Output of a DFT surrogate for real and hypothetical materials (not calculations):

ML-r2SCAN meta-GGA run on a-Si0.74Al0.17Zn0.09O1.82 (remark: a learned potential made the glass) finished: static dielectric constant = 4.7
ML-r2SCAN meta-GGA run on amorphous Ti40Ni38Si13Y9 oxide (remark: a learned potential made the glass) finished: static dielectric constant = 17
ML-r2SCAN meta-GGA run on a-Ti0.89Hf0.11O2 (remark: a learned potential made the glass) finished: static dielectric constant = 30
ML-r2SCAN meta-GGA run on a-Si0.44B0.43Pb0.13O1.66 (remark: a learned potential made the glass) finished: static dielectric constant = 5.4
ML-r2SCAN meta-GGA run on a-Sb0.55Se0.19S0.26 (remark: a learned potential made the glass) finished: static dielectric constant = 30
ML-r2SCAN meta-GGA run on a-Hf0.56Ti0.25Ta0.19O2.1 (remark: a learned potential made the glass) finished: static dielectric constant = 21
ML-r2SCAN meta-GGA run on amorphous Si82Ni18 oxide (remark: a learned potential made the glass) finished: static dielectric constant = 4.4
ML-r2SCAN meta-GGA run on amorphous Fe72Zr28 oxide (remark: a learned potential made the glass) finished: static dielectric constant = 18
ML-r2SCAN meta-GGA run on a-Ta0.48Si0.3Hf0.15La0.07O2.21 (remark: a learned potential made the glass) finished: static dielectric constant = 13
ML-r2SCAN meta-GGA run on amorphous Al60Si26B14 oxynitride with 16% N (remark: a learned potential made the glass) finished: static dielectric constant = 7.1
ML-r2SCAN meta-GGA run on a-Si0.45Al0.24W0.19Na0.12O1.89 (remark: a learned potential made the glass) finished: static dielectric constant = 5.7
ML-r2SCAN meta-GGA run on a-Al0.54Ca0.24Si0.22O1.49 (remark: a learned potential made the glass) finished: static dielectric constant = 8